# ML estimates (not first-principles results)

- Mg2Zr6Sn3Se20 in Pmmm: ML-r2SCAN+rVV10 shifted to the HSE06 gap direct optical absorption onset E_onset at 10 μm⁻¹ 1.96 eV
- monoclinic BaPt(PO4)2 in C2/m: ML-r2SCAN meta-GGA electron Fröhlich coupling constant 5.3
- orthorhombic La4In2Ga3Ag3Te15 in Cmc2_1: ML-r2SCAN+rVV10 shifted to the HSE06 gap direct optical absorption onset E_onset at 10 μm⁻¹ 2.06 eV
- orthorhombic BiPtRhIrO6 in Cccm: ML-r2SCAN meta-GGA volume 12.1 Å³/atom
- trigonal aluminum indium gallium antimonide (Al2In9Ga3Sb14) in P-3m1: ML-r2SCAN+rVV10 shifted to the HSE06 gap estimated blueshift of the absorption onset from the bandgap 0.158 eV
- trigonal intermetallic Pt3Cu2In in P-3m1: ML-r2SCAN meta-GGA bare Drude plasma energy 6.12 eV
- tetragonal RbKTeO4 in I4mm: ML-r2SCAN shifted to the HSE06 gap + spin-orbit coupling c-axis refractive index at 589 nm 1.75
- amorphous Sn68Ni21Nb11 oxide: ML-r2SCAN+rVV10 (remark: a learned potential made the glass) bond length (mean) 2.057 Å